Estimated by a model fitted to DFT

crystal; method; remark; work of separation [J m-2]
cubic Ir(100)/tetragonal MnIr(112); ML-r²SCAN+rVV10; -; 5.16
hexagonal Ti2AlN(0001)/monoclinic Ca3V2O8(11-2); ML-r²SCAN+rVV10; this method failed a lab check: work of separation; 2.59
orthorhombic Nb2B3(010)/tetragonal Nb3Si(110); ML-r²SCAN+rVV10; -; 4.4
film of CuPd(110) on Ta3N5(110); ML-r²SCAN+rVV10; this method failed its lab check; 1.82
tetragonal Nb5Ge3(110)/orthorhombic ZrO2(110); ML-r²SCAN+rVV10; this method failed a lab check: work of separation; 2.21
cubic Rh2P(110)/cubic HoTl(100); ML-r²SCAN+rVV10; -; 3.8
tetragonal WSi2(001)/cubic TiRu(100); ML-r²SCAN+rVV10; -; 6.15
cubic HfN(100)/hexagonal LiO(10-12); ML-r²SCAN+rVV10; this method failed a lab check: work of separation; 7.1
orthorhombic TlF3(101)/monoclinic Ta2O5(110); ML-r²SCAN+rVV10; -; 1.11
hexagonal NiSb(10-10)/rhombohedral RbTmS2(0001); ML-r²SCAN+rVV10; this method failed a lab check: work of separation; 0.29
cubic Ag(110)/orthorhombic WTe2(001); ML-r²SCAN+rVV10; -; 0.87
cubic ZrW2(110)/tetragonal TiAl(110); ML-r²SCAN+rVV10; -; 4.03